Estimates for ideal, clean interfaces

{"formula": "orthorhombic Co₂Si(101) grown on hexagonal YbSi₂(10-11)", "xc": "ML-estimated r²SCAN+rVV10", "work of separation [J m-2]": 3.43}
{"formula": "Al(111)/Sc₂Si₂O₇(110)", "xc": "ML-estimated r²SCAN+rVV10", "remark": "this method failed a lab check: a work of adhesion's change between two substrates", "work of separation [J m-2]": 0.74}
{"formula": "orthorhombic FeP₂(001) grown on trigonal SiO₂(10-10)", "xc": "ML-estimated r²SCAN+rVV10", "work of separation [J m-2]": 2.98}
{"formula": "cubic LuMg(111) grown on W(111) [Im-3m]", "xc": "ML-estimated r²SCAN+rVV10", "work of separation [J m-2]": 3.85}
{"formula": "tetragonal In(110) grown on tetragonal ZnIn₂Te₄(001)", "xc": "ML-estimated r²SCAN+rVV10", "remark": "this method failed a lab check: work of separation", "work of separation [J m-2]": 0.89}
{"formula": "cubic HfW₂(110) grown on cubic Ba₃SnO(100)", "xc": "ML-estimated r²SCAN+rVV10", "work of separation [J m-2]": 2.25}
{"formula": "Li(110) on Sr-ended SrHfO3(010) (orthorhombic perovskite structure)", "xc": "ML-estimated r²SCAN+rVV10", "remark": "this method failed a lab check: a work of adhesion's change between two substrates", "work of separation [J m-2]": 0.96}
{"formula": "orthorhombic PtGe₂(110) grown on hexagonal LaGa₂(10-11)", "xc": "ML-estimated r²SCAN+rVV10", "work of separation [J m-2]": 1.76}
{"formula": "tetragonal TaBO₄(110) grown on trigonal SrGeTeO₆(11-20)", "xc": "ML-estimated r²SCAN+rVV10", "work of separation [J m-2]": 1.61}
{"formula": "hexagonal HfB₂(10-11) grown on orthorhombic P(010)", "xc": "ML-estimated r²SCAN+rVV10", "remark": "this method failed a lab check: work of separation", "work of separation [J m-2]": 1.4}
{"formula": "cubic PrHg(100) grown on orthorhombic Sr₂Nb₂O₇(010)", "xc": "ML-estimated r²SCAN+rVV10", "remark": "this method failed a lab check: work of separation", "work of separation [J m-2]": 1.72}
{"formula": "monoclinic NbTe₂(10-1) grown on monoclinic MoO₂(10-1)", "xc": "ML-estimated r²SCAN+rVV10", "work of separation [J m-2]": 0.37}
{"formula": "P-31m Ta2N(11-2-1) on Pn-3m Cu2O(110)", "xc": "ML-estimated r²SCAN+rVV10", "remark": "this method failed a lab check: work of separation", "work of separation [J m-2]": 3.01}
{"formula": "cubic HoRh(110) grown on hexagonal Co(10-10)", "xc": "ML-estimated r²SCAN+rVV10", "work of separation [J m-2]": 3.36}
{"formula": "cubic TiN(100) grown on hexagonal Na₃P(0001)", "xc": "ML-estimated r²SCAN+rVV10", "remark": "this method failed a lab check: work of separation", "work of separation [J m-2]": 0.47}
{"formula": "P63/mcm Zr5Si3(10-10) on I-42d MgSiAs2(110)", "xc": "ML-estimated r²SCAN+rVV10", "remark": "this method failed a lab check: work of separation", "work of separation [J m-2]": 2.53}
{"formula": "cubic ZnSe(110) grown on cubic Sc₄C₃(110)", "xc": "ML-estimated r²SCAN+rVV10", "work of separation [J m-2]": 1.84}
{"formula": "hexagonal NbAu₂(10-10) grown on orthorhombic Li₂PdO₂(011)", "xc": "ML-estimated r²SCAN+rVV10", "remark": "this method failed a lab check: work of separation", "work of separation [J m-2]": 2.99}
{"formula": "rhombohedral Ni₃Se₂(10-11) grown on hexagonal MoP(10-11)", "xc": "ML-estimated r²SCAN+rVV10", "work of separation [J m-2]": 2.37}
{"formula": "orthorhombic TlAgTe(001) grown on trigonal MgI₂(0001)", "xc": "ML-estimated r²SCAN+rVV10", "work of separation [J m-2]": 0.18}
{"formula": "orthorhombic Sr₃SiO(010) grown on monoclinic InNbO₄(010)", "xc": "ML-estimated r²SCAN+rVV10", "work of separation [J m-2]": 1.51}
{"formula": "cubic Nb₃Te(111) grown on orthorhombic IrSi(010)", "xc": "ML-estimated r²SCAN+rVV10", "work of separation [J m-2]": 3.76}
{"formula": "cubic PtSn₂(111) grown on rhombohedral Bi(01-12)", "xc": "ML-estimated r²SCAN+rVV10", "work of separation [J m-2]": 0.76}
{"formula": "hexagonal V₂AlC(0001) grown on trigonal TiTe₂(0001)", "xc": "ML-estimated r²SCAN+rVV10", "work of separation [J m-2]": 2.11}